Machine-learning estimates, not calculations

Within ML-HSE06 hybrid DFT, F on O's site next to Mo on Hf's site in HfO2 (Pca21) (remark: shallow levels aren't counted) is found to have an E$_c$ − ε(3−/4−) of 0.48 eV.

A C dopant on a Zr site adjacent to a Li dopant on a Zr site in baddeleyite (ZrO$_2$) was studied in surrogate HSE06 hybrid DFT (remark: shallow levels aren't counted), where its E$_c$ − ε(2+/+) equals 4.63 eV.

A N dopant on an O site adjacent to a W dopant on a Ga site in monoclinic Ga$_2$O$_3$ was studied in ML-estimated HSE06 hybrid DFT (remark: shallow levels aren't counted), where its E$_c$ − ε(+/0) equals 1.25 eV.